# Approximate values from a learned model

ZnY2Te2Se2 [P1, No. 1] by ML-r2SCAN+rVV10 → mh* 0.49 m₀